Compound & Method & Remark & Electron barrier [eV] \\
\hline
Rh (100) (Fm$\bar{3}$m) contact on ZrO$_{2}$ (110) (P2$_{1}$/c) & ML-r2SCAN+rVV10 with HSE06 band edges & this method failed a lab check & 2.17 \\
Fm-3m Co2FeAl(110) on Fddd RuAl2(001) & ML-r2SCAN+rVV10 with HSE06 band edges & this method failed a lab check & 0.76 \\
MnGa (001) (P4/mmm) contact on TaBO$_{4}$ (110) (I4$_{1}$/amd) & ML-r2SCAN+rVV10 with HSE06 band edges & this method failed a lab check & 1.01 \\
MoP (10$\bar{1}$1) (P$\bar{6}$m2) contact on Ag$_{2}$BaS$_{2}$ (0001) (P$\bar{3}$m1) & ML-r2SCAN+rVV10 with HSE06 band edges & this method failed a lab check & 0.23 \\
La (0001) (P6$_{3}$/mmc) contact on Ga$_{2}$O$_{3}$ (100) (C2/m) & ML-r2SCAN+rVV10 with HSE06 band edges & this method failed a lab check & -0.03 \\
CuAu$_{3}$ (100) (Pm$\bar{3}$m) contact on BaHfN$_{2}$ (001) (P4/nmm), coincidence cell 2 & ML-r2SCAN+rVV10 with HSE06 band edges & this method failed a lab check & 1.53 \\
WN (0001) (P$\bar{6}$m2) contact on SiO$_{2}$ (100) (P4$_{1}$2$_{1}$2) & ML-r2SCAN+rVV10 with HSE06 band edges & this method failed a lab check & 3.17 \\
V$_{2}$AlC (0001) (P6$_{3}$/mmc) contact on AlGaN$_{2}$ (010) (Pmc2$_{1}$) [wurtzite (10-10)] & ML-r2SCAN+rVV10 with HSE06 band edges & this method failed a lab check & 1.74 \\
TiN (100) (Fm$\bar{3}$m) contact on CdSe (100) (F$\bar{4}$3m) & ML-r2SCAN+rVV10 with HSE06 band edges & this method failed a lab check & -0.40 \\
Ta$_{2}$N (10$\bar{1}$0) (P$\bar{3}$1m) contact on LaAlO$_{3}$ (110) (Pm$\bar{3}$m) & ML-r2SCAN+rVV10 with HSE06 band edges & this method failed a lab check & 0.70 \\
FeNi (101) (P4/mmm) contact on YPO$_{4}$ (110) (I4$_{1}$/amd) & ML-r2SCAN+rVV10 with HSE06 band edges & this method failed a lab check & 3.04 \\
Fm-3m YP(100) on I4mm Pb2ZrTiO6(110) [perovskite (100)] & ML-r2SCAN+rVV10 with HSE06 band edges & this method failed a lab check & 0.70 \\
Ti$_{6}$Ge$_{5}$ (010) (Ibam) contact on AlP (100) (F$\bar{4}$3m) & ML-r2SCAN+rVV10 with HSE06 band edges & this method failed a lab check & 0.81 \\
Dy (10$\bar{1}$0) (P6$_{3}$/mmc) contact on LaRhO$_{3}$ (100) (Pnma), coincidence cell 2 & ML-r2SCAN+rVV10 with HSE06 band edges & this method failed a lab check; 4f levels left out & 0.63 \\
Pd (110) (Fm$\bar{3}$m) contact on AlN (10$\bar{1}$0) (P6$_{3}$mc) & ML-r2SCAN+rVV10 with HSE06 band edges & this method failed a lab check & 3.51 \\
P6/mmm LaGa2(0001) on Fd-3m C(110) & ML-r2SCAN+rVV10 with HSE06 band edges & this method failed a lab check & 4.25 \\